At the ML-r²SCAN level, paired Si-on-B and B-on-Si antisites in Sc₂SiBSe (#160) (charge: 0) shows an energy to exchange two nearby atoms of 1.74 eV.
At the ML-r²SCAN level, CuMgP2O7 (P-1) shows a shear modulus of 56 GPa.